Estimated by a model fitted to DFT

Calculations on orthorhombic Pt3Ge2(100) grown on hexagonal Zr5Al3C(10-11) with estimated r²SCAN+rVV10 yield a work of separation of 4.21 J/m².

Calculations on hexagonal NbSe2(0001) grown on cubic YB12(111) with estimated r²SCAN+rVV10 yield a work of separation of 1.13 J/m².

Calculations on Fm-3m TbAs(100) on P-3m1 CaMg2As2(10-11) with estimated r²SCAN+rVV10 (remark: this method failed a lab check: work of separation) yield a work of separation of 0.75 J/m².

Calculations on Pa-3 PdAs2(110) on P63/m Nb3S4(10-10) with estimated r²SCAN+rVV10 yield a work of separation of 1.43 J/m².

With estimated r²SCAN+rVV10, we obtain for trigonal Ta2N(0001) grown on monoclinic NbAs2(001) a work of separation of 4.38 J/m².

With estimated r²SCAN+rVV10, we obtain for P63/mcm Nb5N6(10-10) on R-3m Ti5Al2C3(0001) a work of separation of 4.1 J/m².

With estimated r²SCAN+rVV10, we obtain for cubic LaRh2(100) grown on TiO2(112) [I41/amd] (remark: this method failed a lab check: work of separation) a work of separation of 1.84 J/m².

With estimated r²SCAN+rVV10, we obtain for P63/mmc K3P(10-10) on R-3m MgAl2Se4(0001) a work of separation of 0.25 J/m².

With estimated r²SCAN+rVV10, we obtain for cubic Pt(100) grown on cubic Co2MnAl(100) a work of separation of 6.01 J/m².

With estimated r²SCAN+rVV10, we obtain for triclinic Nb2Se9(001) grown on monoclinic Ga2O3(100) a work of separation of 0.21 J/m².

Calculations on orthorhombic Y3Ge5(011) grown on orthorhombic FeP2(101) with estimated r²SCAN+rVV10 (remark: this method failed a lab check: work of separation) yield a work of separation of 2.36 J/m².

Calculations on hexagonal Pt2Ge(10-10) grown on monoclinic Ca3V2O8(100) with estimated r²SCAN+rVV10 (remark: this method failed a lab check: work of separation) yield a work of separation of 0.96 J/m².

Calculations on cubic Nb3Sn(111) grown on cubic Bi2Ir2O7(111) with estimated r²SCAN+rVV10 yield a work of separation of 3.58 J/m².

With estimated r²SCAN+rVV10, we obtain for cubic Mo(111) grown on trigonal ZrS2(0001) (remark: this method failed a lab check: work of separation) a work of separation of 1.99 J/m².

With estimated r²SCAN+rVV10, we obtain for P4/mbm V3B2(100) on P3221 CaIr2P2(0001) (remark: this method failed a lab check: work of separation) a work of separation of 4.11 J/m².

With estimated r²SCAN+rVV10, we obtain for Ag(001)/Ti-terminated Ti2AlN(0001) (remark: this method has passed no lab check, and failed one on pairs that react) a work of separation of 3.3 J/m².

Calculations on tetragonal BaZrN2(001) grown on trigonal BaZnO2(01-12) with estimated r²SCAN+rVV10 yield a work of separation of 0.82 J/m².

With estimated r²SCAN+rVV10, we obtain for P63/mmc BaAgP(0001) on P63/mmc Al5C3N(0001) a work of separation of 0.59 J/m².

With estimated r²SCAN+rVV10, we obtain for P6/mmm SrPd5(10-10) on I-42d CuInSe2(110) (remark: this method failed a lab check: work of separation) a work of separation of 1.88 J/m².

With estimated r²SCAN+rVV10, we obtain for Fd-3m YIr2(100) on Fd-3m MgCu2(100) a work of separation of 2.97 J/m².

With estimated r²SCAN+rVV10, we obtain for tetragonal Mn2Au(103) grown on cubic ScN(100) (remark: this method failed a lab check: work of separation) a work of separation of 1.62 J/m².

Calculations on I41/amd HfSiO4(100) on P63/mmc MoSe2(0001) with estimated r²SCAN+rVV10 yield a work of separation of 0.39 J/m².

With estimated r²SCAN+rVV10, we obtain for orthorhombic PdS2(001) grown on tetragonal SnO(001) a work of separation of 0.41 J/m².

With estimated r²SCAN+rVV10, we obtain for cubic Al(110) grown on cubic CuBr(110) (remark: this method failed a lab check: work of separation) a work of separation of 1 J/m².

With estimated r²SCAN+rVV10, we obtain for cubic SrPd2(100) grown on trigonal Ce2N2Se(01-11) (remark: this method failed a lab check: work of separation) a work of separation of 1.54 J/m².

With estimated r²SCAN+rVV10, we obtain for orthorhombic BaCu2Se2(001) grown on rhombohedral ZnGeO3(0001) a work of separation of 0.97 J/m².

Calculations on P42/mnm Ti2N(110) on P42/nmc HfO2(101) with estimated r²SCAN+rVV10 (remark: this method failed a lab check: work of separation) yield a work of separation of 2.39 J/m².

Calculations on C2/m CoGe(100) on P6/mmm YB2(10-11) with estimated r²SCAN+rVV10 yield a work of separation of 2.97 J/m².

With estimated r²SCAN+rVV10, we obtain for tetragonal Ir3Si(101) grown on cubic Pt(100) a work of separation of 4.66 J/m².

Calculations on hexagonal Hf(10-10) grown on tetragonal IrO2(110) with estimated r²SCAN+rVV10 yield a work of separation of 6.11 J/m².

With estimated r²SCAN+rVV10, we obtain for cubic LaMg2(100) grown on tetragonal CuAlTe2(001) (remark: this method failed a lab check: work of separation) a work of separation of 2.25 J/m².

With estimated r²SCAN+rVV10, we obtain for tetragonal Zr5Te4(110) grown on cubic V(110) a work of separation of 2.38 J/m².